Machine-learning estimates, not calculations

Compound, Symmetry, System, Functional, Remark, Result
c-Si, -, pair made of phosphorus at a substitutional site and interstitial silicon, surrogate HSE06, shallow levels aren't counted, transition level above valence band (0/-1) 0.83 eV
4H-SiC, -, pair made of phosphorus at the carbon position and antimony at the silicon position, ML-HSE06, shallow levels aren't counted, transition level above valence band (+2/0) 2.68 eV
HfO2, Pca21, pair made of silver at the hafnium position and carbon at the hafnium position, estimated HSE06, shallow levels aren't counted, transition level above valence band (-2/-3) 2.01 eV
monoclinic ZrO2, P21/c, pair made of niobium at the zirconium position and zinc at the zirconium position, ML-HSE06, shallow levels aren't counted, transition level above valence band (+1/0) 0.99 eV
α-quartz SiO2, P3221, interstitial Cu next to interstitial F, ML-estimated HSE06, shallow levels aren't counted, transition level above valence band (+1/0) 2.53 eV
theta-Al2O3, -, pair made of magnesium at the aluminum position and chlorine at an interstitial site, ML-HSE06, shallow levels aren't counted, transition level above valence band (-1/-2) 4.51 eV